Throughout this document, values are a machine-learned model's estimates of what the named functional would produce, not calculations or measurements. Some random noise has been added.

Q: What is the estimated HSE06 binding energy (drop in energy from two distant neutral defects to one neutral pair) for the Nb-on-B substitution next to Ni occupying one B site in BAs? A: 1.5 eV.
Evaluating the binding energy (cost of moving the two defects far apart, all species neutral) for the first-neighbour pair formed by one Br atom in place of a host O atom and Ni at an interstitial site in Sc2O3 with estimated HSE06 gives about 0.03 eV.
The neutral binding energy (referenced to the two isolated neutral defects, positive if pairing is favoured) for Ba substituting for B next to the B interstitial in bulk hexagonal BN, according to estimated HSE06, is 9.9 eV.
Applied to RuAl(110) on W2C(101) (ζ-Fe2N structure) with a sheet density of 3.5e14 H atoms per cm² between them (remark: not checked against measurements), estimated r2SCAN gives the relaxed interfacial work of separation as 3.3 J/m².
The estimated r2SCAN segregation energy (energy change on moving the dopant from inside the semiconductor to its most stable interface site) for an extra Sc atom between lattice sites at the interface of PdSn on Si(111) (remark: an idealized interface) is about -2.17 eV.
[estimated r2SCAN] The interfacial work of separation (both surfaces relaxed, impurity retained by the one that binds it more strongly) for Ag(001) on fluorite-type CoSi2(111) with 6.1e14 atoms/cm² of Cl between them (remark: not checked against measurements) is 0.33 J/m².
Method: estimated HSE06; property: complex binding energy (sum of the two neutral formation energies minus that of the neutral pair); structure: tetragonal SrTiO3 containing interstitial Zn and one N atom in an interstitial position as nearest neighbours; value: 3.50 eV.
Evaluating the complex binding energy (sum of the two neutral formation energies minus that of the neutral pair) for the first-neighbour pair formed by the Ni_Sr substitutional defect and N occupying one O site in tetragonal SrTiO3 with estimated HSE06 gives 3.0 eV.
Estimated neutral complex binding energy for a substitutional Y atom adjacent to Re substituting for Ge in Ge (estimated HSE06): about 1.62 eV.
Note on one Si atom in place of a host O atom immediately neighbouring substitutional La on the Ti site in tetragonal SrTiO3: pair dissociation energy (energy needed to split the neutral pair into isolated neutral defects) with estimated HSE06 is about 1.9 eV.
Within the estimated r2SCAN approximation, the segregation energy per dopant atom for the Mg_Si substitutional defect in the interfacial region of Zr5Pb3 (relaxed from COD 1522609)/Si(001) (remark: an idealized interface) takes the value -2.5 eV.
If estimated r2SCAN is used for CuZn(110) bonded to CoSi2(111) (fluorite structure) with N at a dose of 1.1e15 cm^-2 in between (remark: not checked against measurements), the resulting relaxed work of separation (cost per unit area of detaching the film, with the impurity on the more favourable face) is 1.8 J/m2.
For substitutional Se at the junction of amorphous Ta0.9Nb0.1O2.5 and Si(001) (remark: an idealized interface; a learned potential made the glass), the estimated r2SCAN solute segregation energy (energy with the dopant at its preferred interface site less that with it in the semiconductor) is about -1.2 eV.
When a single Cu interstitial taken up by an empty F lattice site in CaF2 (remark: all defects neutral) is treated with estimated HSE06, the defect-pair binding energy is 1.3 eV.
Property: relaxed film-substrate work of separation; system: V(110) in contact with rock salt-type HfC(110) across an interface containing 6.6 atoms/nm² of B (remark: this method has passed no lab check, and failed one on pairs that react); estimated r2SCAN+rVV10 value: about 5.20 J/m².
For an interstitial O atom and substitutional Ru on the Ga site on neighbouring sites in zinc-blende GaP (remark: all defects neutral), the defect-pair binding energy at the estimated HSE06 level of theory is 0.6 eV.
At the estimated HSE06 level, the binding energy (neutral pair relative to its separate neutral parts, positive if bound) for substitutional C on the Zn site as a nearest neighbour of the Al interstitial in ZnS (F-43m) is 4.97 eV.
The estimated HSE06 functional places the pair binding energy (energy of the isolated neutral defects minus that of the neutral pair) for the 1NN complex of the Fe interstitial with the Br-on-C substitution in 3C-SiC at 1.10 eV.
